These calculated values have been blurred a little, so none is exact

bixbyite In2O3 (Ia-3), H interstitial next to a single In vacancy by approximate HSE06 (remark: the host may rearrange around v_In–H_i(+2); the host may rearrange around v_In–H_i(+1)) → transition level above valence band (+2/+1) 0.42 eV
4H-SiC, Mg_Si substitutional defect immediately neighbouring the O-on-C substitution by approximate HSE06 → pair binding energy at total charge -1 2.65 eV
wurtzite AlN, nearest-neighbor pair of Li on the Al site and substitutional B on the Al sublattice by approximate HSE06 → transition level above valence band (0/-1) 1.71 eV
InGaZnO4 (P2/m), single Al atom replacing Zn and the Hf-on-In substitution side by side, an ordered alloy by approximate HSE06 → binding energy for E_F pinned at mid-gap -0.07 eV
HfZrO4 (Pc), Y on the Zr sublattice adjacent to La substituting for Hf, an ordered alloy by approximate HSE06 → binding energy for E_F pinned at mid-gap -0.05 eV
wurtzite GaN, Ge on Ga's site next to a vacancy of Ga by approximate HSE06 → equilibrium binding energy at the valence band's top -0.43 eV
α-quartz SiO2, vacancy left by a missing O atom next to the Al_Si substitutional defect by approximate HSE06 → association energy for Al_Si(-1) + v_O(+2) → Al_Si–v_O(+1) 2.86 eV
alpha-Al2O3, extra H atom between lattice sites as a nearest neighbour of C occupying one O site by approximate HSE06 (remark: C_O–H_i(+7) may not be converged; C_O(+6) may not be converged) → energy released by the reaction C_O(+6) + H_i(+1) → C_O–H_i(+7) -2.06 eV
Si (Fd-3m), migration of interstitial germanium, diamond-cubic, charge +2 by approximate r2SCAN (remark: In r2SCAN, at the highest saddle, a mostly empty level lies below the host's valence edge, so the defect may not quite hold this charge there) → rate-limiting migration barrier (in all three dimensions) 1.27 eV
polar orthorhombic HfO2, nearest-neighbor pair of substitutional Ta on the Hf sublattice and a Sr_Hf substitution by approximate HSE06 (remark: the host may rearrange around Sr_Hf–Ta_Hf(+2); the host may rearrange around Sr_Hf(+2)) → Fermi-level-dependent binding energy at the host's own trapped hole's level -0.59 eV
bulk 2H-MoS2, first-neighbour pair formed by the Ta-on-Mo substitution and substitutional P on the S site by approximate HSE06 → -1/-2 level, VBM-referenced 0.75 eV
hafnon, HfSiO4, B_Si substitution paired with Y replacing a Hf atom by approximate HSE06 → E_B (neutral) 1.59 eV